Values estimated by a neural network for possibly hypothetical materials

[ML-r2SCAN+rVV10] Li3NdOTeSe [Cm]: mean sound speed = 2.76 km/s
[ML-r²SCAN] MgHfRh6 [No. 59]: mean sound speed = 3.15 km/s
[ML-r²SCAN] Ca2Ag3InAl4 [No. 115]: mean sound speed = 2.57 km/s
[ML-r²SCAN] Ti4Fe3Co4Ni2 [No. 160]: mean sound speed = 3.73 km/s
[ML-r2SCAN+U] ZnIrO(SeO3)2 [No. 14]: mean sound speed = 2.34 km/s
[ML-r²SCAN] BaScAl6 [No. 123]: mean sound speed = 4.01 km/s
[ML-r2SCAN+rVV10] SrTa2F12 [Cm]: mean sound speed = 1.55 km/s
[ML-r²SCAN] Ti9ZnIn2 [No. 123]: mean sound speed = 3.50 km/s